{"compound": "MgS(100)/orthorhombic CsPbBr3(010), coincidence cell 2", "method": "ML-r2SCAN+rVV10 with HSE06 band edges", "barrier height for holes going from MgS to CsPbBr3 [eV]": -0.34}
{"compound": "Ba4As2O(110)/InSb(110)", "method": "ML-r2SCAN+rVV10 with HSE06 band edges", "barrier height for holes going from Ba4As2O to InSb [eV]": -0.04}
{"compound": "NdPdBi(100)/t-ZrO2(101)", "method": "ML-r2SCAN+rVV10 with HSE06 band edges", "remark": "4f levels left out", "barrier height for holes going from NdPdBi to ZrO2 [eV]": 4.76}
{"compound": "ThSe2(101)/BiI3(01-12)", "method": "ML-r2SCAN+rVV10 with HSE06 band edges", "barrier height for holes going from ThSe2 to BiI3 [eV]": 0.59}
{"compound": "R-3m NaScO2(0001) on P63/mmc GaSe(0001)", "method": "ML-r2SCAN+rVV10 with HSE06 band edges", "barrier height for holes going from NaScO2 to GaSe [eV]": 0.87}
{"compound": "P4/nmm SrTiN2(001) on Fm-3m KCl(100)", "method": "ML-r2SCAN+rVV10 with HSE06 band edges", "barrier height for holes going from SrTiN2 to KCl [eV]": 3.91}
{"compound": "CuPN2(101)/ZnGa2O4(100)", "method": "ML-r2SCAN+rVV10 with HSE06 band edges", "barrier height for holes going from CuPN2 to ZnGa2O4 [eV]": 2.26}
{"compound": "hexagonal MoTe2(0001)/trigonal SiO2(10-10)", "method": "ML-r2SCAN+rVV10 with HSE06 band edges", "barrier height for holes going from MoTe2 to SiO2 [eV]": 4.16}
{"compound": "Ca3Ti2O7(110)/ZnCl2(010)", "method": "ML-r2SCAN+rVV10 with HSE06 band edges", "barrier height for holes going from Ca3Ti2O7 to ZnCl2 [eV]": 0.56}
{"compound": "P-4m2 AlInP2(100) [zincblende (110)] on F-43m GaAs(111)B", "method": "ML-r2SCAN+rVV10 with HSE06 band edges", "barrier height for holes going from AlInP2 to GaAs [eV]": -0.63}
{"compound": "R-3m Bi2Te2S(0001) on R-3m Bi2Te3(0001)", "method": "ML-r2SCAN+rVV10 with HSE06 band edges", "barrier height for holes going from Bi2Te2S to Bi2Te3 [eV]": 0.00}
{"compound": "Sr3BiN(100)/Ge(100)", "method": "ML-r2SCAN+rVV10 with HSE06 band edges", "barrier height for holes going from Sr3BiN to Ge [eV]": -0.27}
{"compound": "ThCl4(001)/In2O3(100)", "method": "ML-r2SCAN+rVV10 with HSE06 band edges", "barrier height for holes going from ThCl4 to In2O3 [eV]": -0.05}
{"compound": "BaZnO2(10-10)/SrS(100)", "method": "ML-r2SCAN+rVV10 with HSE06 band edges", "barrier height for holes going from BaZnO2 to SrS [eV]": -0.66}
{"compound": "MgGeAs2(001)/ZnAs2(100)", "method": "ML-r2SCAN+rVV10 with HSE06 band edges", "barrier height for holes going from MgGeAs2 to ZnAs2 [eV]": -0.30}
{"compound": "P-421m AgYTe2(100) on P-3m1 HfS2(0001)", "method": "ML-r2SCAN+rVV10 with HSE06 band edges", "barrier height for holes going from AgYTe2 to HfS2 [eV]": 0.70}
{"compound": "BaSb2O6(10-11)/Sb2S3(100)", "method": "ML-r2SCAN+rVV10 with HSE06 band edges", "barrier height for holes going from BaSb2O6 to Sb2S3 [eV]": -2.67}
{"compound": "Ar(110)/SrAu2O4(100)", "method": "ML-r2SCAN+rVV10 with HSE06 band edges", "barrier height for holes going from Ar to SrAu2O4 [eV]": -4.16}
{"compound": "CaF2(111)/ZnPtF6(01-12)", "method": "ML-r2SCAN+rVV10 with HSE06 band edges", "barrier height for holes going from CaF2 to ZnPtF6 [eV]": -0.64}
{"compound": "RbHgF3(100)/AlInP2(100) [zincblende (110)]", "method": "ML-r2SCAN+rVV10 with HSE06 band edges", "barrier height for holes going from RbHgF3 to AlInP2 [eV]": -1.43}
{"compound": "CsH(100)/Li3Sb(111)", "method": "ML-r2SCAN+rVV10 with HSE06 band edges", "barrier height for holes going from CsH to Li3Sb [eV]": -2.59}
{"compound": "I-43d Bi4Si3O12(110) on R-3c AlF3(11-20)", "method": "ML-r2SCAN+rVV10 with HSE06 band edges", "barrier height for holes going from Bi4Si3O12 to AlF3 [eV]": 4.10}
{"compound": "ZnO(11-20)/Dy2O2Te(101)", "method": "ML-r2SCAN+rVV10 with HSE06 band edges", "remark": "4f levels left out", "barrier height for holes going from ZnO to Dy2O2Te [eV]": -2.11}
{"compound": "CaNb2O6(010)/CuGaSe2(101)", "method": "ML-r2SCAN+rVV10 with HSE06 band edges", "barrier height for holes going from CaNb2O6 to CuGaSe2 [eV]": -3.52}
{"compound": "Fm-3m LiI(110) on I4122 CdAs2(100), fit 2", "method": "ML-r2SCAN+rVV10 with HSE06 band edges", "barrier height for holes going from LiI to CdAs2 [eV]": -1.55}
{"compound": "RbBr(100)/SiC(110) [F-43m]", "method": "ML-r2SCAN+rVV10 with HSE06 band edges", "barrier height for holes going from RbBr to SiC [eV]": -1.86}
{"compound": "AlSb(110)/ZrSe3(001)", "method": "ML-r2SCAN+rVV10 with HSE06 band edges", "barrier height for holes going from AlSb to ZrSe3 [eV]": 0.42}
{"compound": "SrHBr(001)/TiO2(112) [I41/amd]", "method": "ML-r2SCAN+rVV10 with HSE06 band edges", "barrier height for holes going from SrHBr to TiO2 [eV]": 1.64}
{"compound": "SrZnF4(001)/MgSiN2(010)", "method": "ML-r2SCAN+rVV10 with HSE06 band edges", "barrier height for holes going from SrZnF4 to MgSiN2 [eV]": -3.16}
{"compound": "Zn2SnO4(001) [spinel (100)]/Ge(100)", "method": "ML-r2SCAN+rVV10 with HSE06 band edges", "barrier height for holes going from Zn2SnO4 to Ge [eV]": -2.79}
{"compound": "ScAlO3(001)/TeO3(11-20)", "method": "ML-r2SCAN+rVV10 with HSE06 band edges", "barrier height for holes going from ScAlO3 to TeO3 [eV]": 0.76}
{"compound": "orthorhombic perovskite BaTiO3(010)/orthorhombic perovskite BaTiO3(100), coincidence cell 2", "method": "ML-r2SCAN+rVV10 with HSE06 band edges", "barrier height for holes going from the film to the substrate [eV]": -0.29}